Predictions of a model fitted to DFT.

When BaMoAs2O8 [#162] is calculated with ML-r2SCAN+U shifted to the HSE06 gap, the refractive index at 589 nm (E ⊥ c) is 1.95.
We ran ML-r2SCAN+rVV10 shifted to the HSE06 gap on ordered In0.5Ga0.5AgF4 [#82] and found that its refractive index at 589 nm (E ⊥ c) is 1.61.